Neural-network predictions for known or invented materials:

- Nb2AlC on Si(001): ML-r2SCAN with HSE06 band edges (remark: this method failed a lab check) n-type barrier height 0.29 eV
- ScB2/AlGaAs2 (001) Schottky contact: ML-r2SCAN with HSE06 band edges (remark: this method failed a lab check) n-type barrier height 0.69 eV
- Co/diamond (001) Schottky contact: ML-r2SCAN with HSE06 band edges (remark: this method failed a lab check) n-type barrier height 4.41 eV
- HfRh/ZnO (000-1) Schottky contact: ML-r2SCAN with HSE06 band edges (remark: this method failed a lab check) n-type barrier height -0.02 eV
- Ni3Si/c-BN (001) Schottky contact: ML-r2SCAN with HSE06 band edges (remark: this method failed a lab check) n-type barrier height 3.43 eV
- MoPt2Si3/BAs (001) Schottky contact: ML-r2SCAN with HSE06 band edges (remark: this method failed a lab check) n-type barrier height 1.38 eV
- Y3Si5/GaN (000-1) Schottky contact: ML-r2SCAN with HSE06 band edges (remark: this method failed a lab check) n-type barrier height 0.06 eV
- Zr2Ga/GaN (10-10) Schottky contact: ML-r2SCAN with HSE06 band edges (remark: this method failed a lab check) n-type barrier height 0.73 eV
- V3Sn on CdS(10-10): ML-r2SCAN with HSE06 band edges (remark: this method failed a lab check) n-type barrier height 0.17 eV
- LaOs2/GaAs (001) Schottky contact: ML-r2SCAN with HSE06 band edges (remark: this method failed a lab check) n-type barrier height 0.36 eV
- VZn3/GaSb (001) Schottky contact: ML-r2SCAN with HSE06 band edges (remark: this method failed a lab check) n-type barrier height 0.48 eV
- TiRu/InGaAs2 (110) Schottky contact: ML-r2SCAN with HSE06 band edges (remark: this method failed a lab check) n-type barrier height -0.17 eV
- Er3Si5/N-terminated diamond (001) Schottky contact: ML-r2SCAN with HSE06 band edges (remark: this method failed a lab check; 4f levels left out) n-type barrier height 3.26 eV
- NiSi/H-terminated diamond (001) Schottky contact: ML-r2SCAN with HSE06 band edges (remark: this method failed a lab check) n-type barrier height 4.91 eV
- V2Ga5/GaAs (110) Schottky contact: ML-r2SCAN with HSE06 band edges (remark: this method failed a lab check) n-type barrier height 0.65 eV
- FeB4/SiGe (001) Schottky contact: ML-r2SCAN with HSE06 band edges (remark: this method failed a lab check) n-type barrier height 0.68 eV
- ZrZn2/InP (001) Schottky contact: ML-r2SCAN with HSE06 band edges (remark: this method failed a lab check) n-type barrier height 0.26 eV
- W/O-terminated diamond (110) Schottky contact: ML-r2SCAN with HSE06 band edges (remark: this method failed a lab check) n-type barrier height 3.18 eV
- HfMo2/4H-SiC (0001) Schottky contact: ML-r2SCAN with HSE06 band edges (remark: this method failed a lab check) n-type barrier height 1.06 eV
- Eu/O-terminated diamond (111) Schottky contact: ML-r2SCAN with HSE06 band edges (remark: this method failed a lab check) n-type barrier height 3.89 eV
- NbRh3 on AlGaAs2(001): ML-r2SCAN with HSE06 band edges (remark: this method failed a lab check) n-type barrier height 0.89 eV
- NbRh/SiGe (110) Schottky contact: ML-r2SCAN with HSE06 band edges (remark: this method failed a lab check) n-type barrier height 0.70 eV
- CoSi2/3C-SiC (110) Schottky contact: ML-r2SCAN with HSE06 band edges (remark: this method failed a lab check) n-type barrier height 0.55 eV
- HfN/Si (111) Schottky contact, with Bi segregation: ML-r2SCAN with HSE06 band edges (remark: this method failed a lab check) n-type barrier height 0.41 eV
- Er3Si5/c-BN (001) Schottky contact: ML-r2SCAN with HSE06 band edges (remark: this method failed a lab check; 4f levels left out) n-type barrier height 3.35 eV
- ScB12/AlN (000-1) Schottky contact: ML-r2SCAN with HSE06 band edges (remark: this method failed a lab check) n-type barrier height 1.45 eV
- YPd3 on Ge(111): ML-r2SCAN with HSE06 band edges (remark: this method failed a lab check) n-type barrier height 0.61 eV
- RuB2/SiGe (001) Schottky contact: ML-r2SCAN with HSE06 band edges (remark: this method failed a lab check) n-type barrier height 0.71 eV
- Y2Au/AlGaN2 (0001) Schottky contact: ML-r2SCAN with HSE06 band edges (remark: this method failed a lab check) n-type barrier height 1.16 eV
- CoIn2/F-terminated diamond (001) Schottky contact: ML-r2SCAN with HSE06 band edges (remark: this method failed a lab check) n-type barrier height 1.19 eV
- WSi2/ZnO (0001) Schottky contact: ML-r2SCAN with HSE06 band edges (remark: this method failed a lab check) n-type barrier height -0.57 eV
- YIr2/SiGe (001) Schottky contact: ML-r2SCAN with HSE06 band edges (remark: this method failed a lab check) n-type barrier height 0.55 eV